Task: estimate the ML-r2SCAN result for triclinic RbGeBiI6 (P1) (remark: without LO-TO splitting).
Answer: highest-frequency Γ mode without LO–TO splitting 159 cm^-1

Task: estimate the ML-HSEsol result for orthorhombic Zn3CdSnSe6 (Pmn21) (remark: without LO-TO splitting).
Answer: highest-frequency Γ mode without LO–TO splitting 250 cm^-1

Q: What does ML-r²SCAN+rVV10 give for NbSe2Br2 (P-1) (remark: without LO-TO splitting)?
A: The highest-frequency Γ mode without LO–TO splitting is 341 cm^-1.

Task: estimate the ML-r²SCANh result for orthorhombic lead aluminate (Pnma) (remark: without LO-TO splitting).
Answer: highest-frequency Γ mode without LO–TO splitting 806 cm^-1

Q: What does ML-r2SCAN give for tetragonal Ca4SnS5 (I4) (remark: without LO-TO splitting)?
A: The highest-frequency Γ mode without LO–TO splitting is 258 cm^-1.

Task: estimate the ML-HSEsol result for Al9Ag3Sb4Te6P2 (P-3) (remark: without LO-TO splitting).
Answer: highest-frequency Γ mode without LO–TO splitting 449 cm^-1

Task: estimate the ML-r2SCAN result for tetragonal Zr5I4 (I4/m) (remark: without LO-TO splitting).
Answer: highest-frequency Γ mode without LO–TO splitting 220 cm^-1

Q: What does ML-r²SCAN+rVV10 give for tetragonal AuBO2 (I4/mcm) (remark: without LO-TO splitting)?
A: The highest-frequency Γ mode without LO–TO splitting is 1192 cm^-1.

Task: estimate the ML-r2SCAN result for orthorhombic Sr21Li4Mg7PdAu35 (Pmmn) (remark: without LO-TO splitting).
Answer: highest-frequency Γ mode without LO–TO splitting 258 cm^-1

Q: What does ML-r2SCAN give for tetragonal Zr8Ru2N5 (P4/mmm) (remark: without LO-TO splitting)?
A: The highest-frequency Γ mode without LO–TO splitting is 568 cm^-1.

Q: What does ML-r²SCAN+rVV10 give for orthorhombic SrLaCuTeS2 (Cmcm) (remark: without LO-TO splitting)?
A: The highest-frequency Γ mode without LO–TO splitting is 272 cm^-1.

Task: estimate the ML-r2SCAN result for monoclinic PbAg2RhF8 (P2/m) (remark: without LO-TO splitting).
Answer: highest-frequency Γ mode without LO–TO splitting 504 cm^-1

Q: What does ML-r²SCAN0 give for olivine iron thiosilicate (remark: without LO-TO splitting)?
A: The highest-frequency Γ mode without LO–TO splitting is 573 cm^-1.

Task: estimate the ML-r2SCAN result for monoclinic PNO3 (P21) (remark: without LO-TO splitting).
Answer: highest-frequency Γ mode without LO–TO splitting 1659 cm^-1

Q: What does ML-r2SCAN give for C8H4N2 (Pmn21) (remark: without LO-TO splitting)?
A: The highest-frequency Γ mode without LO–TO splitting is 3336 cm^-1.

Task: estimate the ML-r2SCAN result for monoclinic K2(H3PO4)(SO4) (P21/c) (remark: without LO-TO splitting).
Answer: highest-frequency Γ mode without LO–TO splitting 3033 cm^-1

Task: estimate the ML-r2SCAN result for Ba4VBH2N5 (C2/m) (remark: without LO-TO splitting).
Answer: highest-frequency Γ mode without LO–TO splitting 2096 cm^-1

Task: estimate the ML-r2SCAN result for monoclinic Y(SeO3)Cl (Cm) (remark: without LO-TO splitting).
Answer: highest-frequency Γ mode without LO–TO splitting 846 cm^-1

Q: What does ML-r²SCAN+U give for Li2NiSn(PO4)2 (P21/m) (remark: without LO-TO splitting)?
A: The highest-frequency Γ mode without LO–TO splitting is 1158 cm^-1.

Q: What does ML-r2SCAN give for orthorhombic Ta3SbTeSe3O8 (Pmna) (remark: without LO-TO splitting)?
A: The highest-frequency Γ mode without LO–TO splitting is 810 cm^-1.

Task: estimate the ML-r2SCAN result for cubic Fr2NaPbF6 (Fm-3m) (remark: without LO-TO splitting).
Answer: highest-frequency Γ mode without LO–TO splitting 400 cm^-1

Q: What does ML-HSE06 give for monoclinic Cd3ZnTiWO9 (P21/m) (remark: without LO-TO splitting)?
A: The highest-frequency Γ mode without LO–TO splitting is 858 cm^-1.

Q: What does ML-r2SCAN give for Ba3Cr3Co2Se3O21 (C2) (remark: without LO-TO splitting)?
A: The highest-frequency Γ mode without LO–TO splitting is 809 cm^-1.

Q: What does ML-r2SCAN give for K12CuNb14O42 (P1) (remark: without LO-TO splitting)?
A: The highest-frequency Γ mode without LO–TO splitting is 914 cm^-1.

Q: What does ML-r2SCAN give for monoclinic Sr(AlBr4)2 (C2/m) (remark: without LO-TO splitting)?
A: The highest-frequency Γ mode without LO–TO splitting is 433 cm^-1.

Task: estimate the ML-r²SCAN+rVV10 result for orthorhombic Cs3Ga14B26As37 (Pca21) (remark: without LO-TO splitting).
Answer: highest-frequency Γ mode without LO–TO splitting 779 cm^-1

Task: estimate the ML-r²SCAN+U result for orthorhombic MnTiO4 (Cmmm) (remark: without LO-TO splitting).
Answer: highest-frequency Γ mode without LO–TO splitting 799 cm^-1

Task: estimate the ML-r²SCANh result for rhombohedral YPaSe4 (R-3m) (remark: without LO-TO splitting).
Answer: highest-frequency Γ mode without LO–TO splitting 198 cm^-1

Task: estimate the ML-r2SCAN result for Sr2Mg3Sb2O2 (I4/mmm) (remark: without LO-TO splitting).
Answer: highest-frequency Γ mode without LO–TO splitting 421 cm^-1

Q: What does ML-r2SCAN give for Sm3CuSiS7 (P63) (remark: without LO-TO splitting)?
A: The highest-frequency Γ mode without LO–TO splitting is 552 cm^-1.

Task: estimate the ML-r2SCAN result for triclinic Cu3AsO6 (P-1) (remark: without LO-TO splitting).
Answer: highest-frequency Γ mode without LO–TO splitting 762 cm^-1

Task: estimate the ML-r²SCANh result for Bi12PbO20 sillenite (remark: without LO-TO splitting).
Answer: highest-frequency Γ mode without LO–TO splitting 654 cm^-1